Estimates for ideal, clean interfaces

We ran estimated r2SCAN+rVV10 on P63/mmc Co(0001) on R-3c Ni3C(10-14) and found that its work of separation W_sep is 4.3 J/m². We ran estimated r2SCAN+rVV10 on Zr2InN (0001) grown on V3Si (100) and found that its work of separation W_sep is 4.16 J/m². When VRh3 (100) grown on Ti3AlC2 (0001) is calculated with estimated r2SCAN+rVV10, the work of separation W_sep is 5.52 J/m². We ran estimated r2SCAN+rVV10 on Ni3N (11-21) grown on TaRu (111) and found that its work of separation W_sep is 4.65 J/m². When Zr3Te (110) grown on tetragonal YSi2 (001) is calculated with estimated r2SCAN+rVV10, the work of separation W_sep is 3.68 J/m². When the CeO2 (110)/Sc (0001) interface is calculated with estimated r2SCAN+rVV10 (remark: this method failed a lab check: a work of adhesion's change between two substrates), the work of separation W_sep is 4.03 J/m². When Pm-3m ZrRh3(110) on Fm-3m LaSb(100) is calculated with estimated r2SCAN+rVV10, the work of separation W_sep is 2.74 J/m². We ran estimated r2SCAN+rVV10 on the N-terminated Ti3AlN (001)/Pd (001) interface (remark: this method has passed no lab check, and failed one on pairs that react) and found that its work of separation W_sep is 4.08 J/m². When PtSn (10-10) grown on Li2Te (111) is calculated with estimated r2SCAN+rVV10 (remark: this method failed a lab check: work of separation), the work of separation W_sep is 0.78 J/m². When P-3m1 TiSe2(0001) on R-3m Sr3P2O8(01-12) is calculated with estimated r2SCAN+rVV10 (remark: this method failed a lab check: work of separation), the work of separation W_sep is 0.28 J/m². We ran estimated r2SCAN+rVV10 on R-3m Y2C(0001) on Pm-3n Nb3Te(111) and found that its work of separation W_sep is 2.3 J/m². When I41md TaP(001) on Im-3m Li(100) is calculated with estimated r2SCAN+rVV10, the work of separation W_sep is 2.6 J/m². When LaMg3 (110) grown on Er (0001) is calculated with estimated r2SCAN+rVV10, the work of separation W_sep is 2 J/m². When Ta2Te3 (20-1) grown on Ta2N (10-10) is calculated with estimated r2SCAN+rVV10, the work of separation W_sep is 1.53 J/m². We ran estimated r2SCAN+rVV10 on Ti6O (0001) grown on MgB2 (0001) and found that its work of separation W_sep is 8.38 J/m². When Bi2GeTe4 (0001) grown on cubic ZnS (111)B is calculated with estimated r2SCAN+rVV10, the work of separation W_sep is 0.35 J/m².